Estimated by a model fitted to DFT

{"formula": "SiC", "case": "-2 state of the Re_Si-V_Si pair, 3C", "xc": "ML-estimated HSE06", "hopping barrier for long-range diffusion [eV]": 3.82}
{"formula": "α-quartz SiO2", "case": "B on Si's site next to interstitial O", "xc": "ML-estimated HSE06", "binding energy (attraction positive) for B_Si(-1) + O_i(0) → B_Si–O_i(-1) [eV]": 0.64}
{"formula": "C", "sg": "Fd-3m", "case": "F_C-C_i pair", "xc": "ML-HSE06", "remark": "shallow levels aren't counted", "position of the 0/-1 level above the VBM [eV]": 3.57}
{"formula": "o-HfO2", "sg": "Pca21", "case": "Y on the Hf site beside As on the Hf site", "xc": "ML-predicted HSE06", "binding energy (positive if they attract) (between neutral defects) [eV]": 3.45}
{"formula": "bixbyite In2O3", "case": "first-neighbour pair formed by Be occupying one In site and interstitial O", "xc": "ML-HSE06", "remark": "shallow levels aren't counted", "position of the +2/+1 level above the VBM [eV]": 0.49}
{"formula": "α-Al2O3", "case": "Cl on O's site next to interstitial O", "xc": "estimated HSE06", "pair binding energy at total charge +1 [eV]": 0.4}
{"formula": "Ga2O3", "sg": "C2/m", "case": "Bi in interstitial configuration carrying total charge +1, β-phase", "xc": "ML-predicted r2SCAN", "migration barrier [eV]": 0.79}
{"formula": "InP", "sg": "F-43m", "case": "S interstitial in charge state +2, zinc-blende", "xc": "ML-predicted r2SCAN", "diffusion barrier [eV]": 1.23}
{"formula": "fluorite CaF2", "case": "Cu_Ca-P_Ca complex", "xc": "surrogate HSE06", "remark": "shallow levels aren't counted", "transition level above valence band (+4/+3) [eV]": 0.63}
{"formula": "Si", "sg": "Fd-3m", "case": "C migration by the vacancy mechanism, diamond-cubic, on Si's site, paired with a vacancy of Si, charge -1", "xc": "estimated r2SCAN", "rate-limiting migration barrier [eV]": 2.62}
{"formula": "orthorhombic Si2N2O", "case": "S_O-F_i pair", "xc": "estimated HSE06", "binding energy associated with S_O(0) + F_i(0) → S_O–F_i(0) [eV]": 1.77}
{"formula": "zinc-blende cadmium(II) telluride", "case": "vanadium diffusing interstitially, singly positive", "xc": "estimated r²SCAN", "migration barrier [eV]": 0.75}
{"formula": "AlN", "sg": "P63mc", "case": "Na migration by the vacancy mechanism, wurtzite, on Al's site, paired with a vacancy of Al, charge -5", "xc": "ML-HSE06", "activation energy for migration [eV]": 2.58}
{"formula": "monoclinic ZrO2", "case": "complex of an extra, interstitial Co atom and a Cu interstitial", "xc": "ML-estimated HSE06", "complex binding energy with E_F at the conduction band's bottom [eV]": 0.48}
{"formula": "rutile SnO2", "sg": "P42/mnm", "case": "substitutional antimony on the tin sublattice beside a sodium atom occupying a tin site", "xc": "ML-HSE06", "stabilization energy of the pair in Na_Sn(-3) + Sb_Sn(+1) → Na_Sn–Sb_Sn(-2) [eV]": 1.38}
{"formula": "wurtzite GaN", "case": "C in place of one Ga atom paired with Ta substituting for Ga", "xc": "ML-HSE06", "energy gain upon C_Ga(+1) + Ta_Ga(0) → C_Ga–Ta_Ga(+1) [eV]": 0.94}
{"formula": "ZnS", "sg": "F-43m", "case": "Ti in interstitial configuration in charge state +4, zinc-blende", "xc": "ML-r2SCAN", "kinetic barrier to long-range diffusion [eV]": 1.9}
{"formula": "β-Si3N4", "case": "complex of titanium replacing a silicon atom and a Mn_i interstitial", "xc": "ML-predicted HSE06", "association energy for Ti_Si(-1) + Mn_i(0) → Ti_Si–Mn_i(-1) [eV]": 0.89}
{"formula": "HfSiO4", "sg": "I41/amd", "case": "diffusing P interstitials in the +1 charge state, zircon-type", "xc": "ML-estimated r2SCAN", "migration barrier [eV]": 1.08}
{"formula": "crystalline InGaZnO4, with Ga and Zn ordered in rows", "case": "Ta-on-Ga substitution and the Nb_Ga substitutional defect on neighbouring sites", "xc": "ML-estimated HSE06", "fixed-charge binding energy (q = +4) [eV]": -0.94}
{"formula": "ZB GaAs", "case": "B on the Ga sublattice and one K atom in an interstitial position on neighbouring sites", "xc": "ML-estimated HSE06", "E_B (neutral) [eV]": -0.06}
{"formula": "cubic CeO2", "case": "C on Ce's site next to interstitial Fe", "xc": "ML-estimated HSE06", "remark": "shallow levels aren't counted", "0/-1 thermodynamic level (from VBM) [eV]": 2.67}
{"formula": "rhombohedral perovskite LaAlO3", "case": "fluorine on the oxygen site beside a copper atom occupying a lanthanum site", "xc": "ML-HSE06", "binding energy with pair and constituents neutral [eV]": 4.92}
{"formula": "cubic BN", "case": "Nb_B-Sn_B pair", "xc": "ML-estimated HSE06", "binding energy with pair and constituents neutral [eV]": 1.54}
{"formula": "zinc-blende GaSb", "sg": "F-43m", "case": "complex of one Zr atom in place of a host Ga atom and Te occupying one Sb site at nearest-neighbour separation", "xc": "estimated HSE06", "energy gain upon Te_Sb(+1) + Zr_Ga(+1) → Te_Sb–Zr_Ga(+2) [eV]": -0.18}